However they are worded, all statements below give machine-learned estimates of the named method's results, not calculations or measurements. Some random noise has been added.

Property: work of separation after relaxation; system: YTaO4(010) (M′-fergusonite structure) coated with TiN(001), with 8.7e14 atoms/cm² of S at the boundary (remark: not checked against measurements); ML-r2SCAN value: about 0.06 J/m2.
ML-r2SCAN | N on a host lattice site at the interface that SiGe(001) forms with amorphous Ca0.8Ge0.2O1.2 (remark: an idealized interface; a learned potential made the glass) | segregation energy | -1.83 eV
Result for SiGe containing one Mg atom in place of a host Si atom and the Ca_Si substitutional defect as nearest neighbours, ML-HSE06 level, pairing energy (isolated neutral defects minus neutral pair, positive if bound): 0.82 eV.
For reference, the ML-HSE06 interstitial binding energy (relative to the existing neutral cluster and a distant neutral interstitial, positive if bound) for the Cu interstitial trapped by the vacancy-dopant cluster Ge4V in Si (Fd-3m) is 3.35 eV.
This section concerns Ag(111) deposited over an amount of Cl equivalent to 0.94 ML on β-YF3-type YF3(111) (remark: not checked against measurements), whose separation energy per unit area (after relaxation, impurity kept on the side that minimizes the energy) in ML-r2SCAN is 0.3 J/m2.
